Machine-learning estimates, not calculations

Formula, Method, Remark, Work of separation [J/m²]
CuAu (101) deposited on Ti-terminated Ti₂AlC (0001) (211 MAX structure), surrogate r2SCAN+rVV10, "this method has passed no lab check, and failed one on pairs that react", 4.03
cubic SrTl (111)/monoclinic MoO₂ (100) junction, surrogate r2SCAN+rVV10, -, 1.55
F-43m CuI(110) on R-3m RbNdSe2(10-14), surrogate r2SCAN+rVV10, -, 0.4
Pm-3m YZn(100) on Cmce Bi2TeO6(010), surrogate r2SCAN+rVV10, this method failed a lab check: work of separation, 6.64